# Output of a DFT surrogate for real and hypothetical materials (not simulated directly)

Compound & Symmetry & Functional & Result \\
\hline
B$_2$Ga$_2$H$_2$K$_2$N$_4$O$_{18}$ & P$\bar{1}$ & ML-r²SCAN & electronic permittivity by r2SCAN 2.43 \\
rubidium trifluoromethoxide & P2$_1$/c & ML-HSE & electronic permittivity 1.93 \\
O$_7$Zn$_5$ & Cm & ML-HSE & electronic permittivity 3.76 \\
Ba3Mg2Fe(CO3)6 & P-1 & ML-HSE & electronic permittivity 2.75 \\
B$_5$Cl$_3$O$_7$Sr & Cmc2$_1$ & ML-r²SCAN & electronic permittivity 2.53 \\
InN$_5$Zr$_3$ & Pmma & ML-HSE & electronic permittivity 7.92 \\
ErHO$_{12}$P$_4$ & P2$_1$/c & ML-HSE & electronic permittivity 2.50 \\
B$_2$Co$_2$O$_7$Sr & R32 & ML-HSE & electronic permittivity 2.94 \\
O$_2$Y & C2/m & ML-HSE & electronic permittivity 3.62 \\
Co$_2$F$_6$Fe & P$\bar{3}$1m & ML-HSE & electronic permittivity 2.39 \\
TiZnCu$_{2}$O$_{3}$S & #8 & ML-r²SCAN & electronic permittivity by r2SCAN 7.02 \\
CO$_4$Zr$_3$ & C2/m & ML-HSE & electronic permittivity 6.46 \\
FeMg$_2$MoO$_9$Pa & I$\bar{4}$ & ML-HSE & electronic permittivity 4.89 \\
CsF$_6$NaNp & P$\bar{3}$1c & ML-r²SCAN & electronic permittivity by r2SCAN 2.10 \\
Ag$_2$HgS$_4$Sn & I$\bar{4}$2m & ML-HSE & electronic permittivity 6.99 \\
Ni$_2$O$_4$Zn & I4$_1$/a & ML-HSE & electronic permittivity 6.35 \\
BaGa2B2O7 & Cmcm & ML-HSE & electronic permittivity 2.87 \\
DyGa$_4$LiS$_6$Si & C2/m & ML-r2SCANh & electronic permittivity 6.66 \\
CaVO3 & P-1 & ML-HSE06, on the structure from r2SCAN+U & electronic permittivity 4.21 \\
B$_3$Ba$_3$InO$_9$ & R$\bar{3}$ & ML-HSE & electronic permittivity 3.13 \\
MgMn$_2$O$_{12}$Si$_4$ & C2 & ML-HSE & electronic permittivity 3.24 \\
Rb2CrS2 & Immm & ML-r²SCAN & electronic permittivity 4.32 \\
CuNiSbS4 & Imma & ML-r2SCAN and r2SCAN+rVV10 & electronic permittivity 13.3 \\
CaF$_6$Sr$_2$ & R3 & ML-r²SCAN & electronic permittivity 2.14 \\
O$_2$RbSc & P2$_1$/c & ML-HSE & electronic permittivity 2.89 \\
Ga$_2$HgIn$_2$Te$_8$Zn & P$\bar{1}$ & ML-HSE & electronic permittivity 8.7 \\
AlBaLaS$_4$ & F$\bar{4}$3m & ML-r2SCAN+rVV10 and PBEsol & electronic permittivity 5.68 \\
HoNbAg4Se6 & P3121 & ML-r²SCAN & electronic permittivity by r2SCAN 10.4 \\
CaMnO$_4$Sn & C2/c & ML-HSE06, on the structure from r2SCAN+U & electronic permittivity in HSE06 3.51 \\
Zn2Sn3O8 & Pmn21 & ML-r2SCANh & electronic permittivity 3.82 \\
BCaO$_5$Ta & C2/c & ML-r²SCAN & electronic permittivity 3.93 \\
Ca2MgCrO6 & P-1 & ML-HSE & electronic permittivity 5.20 \\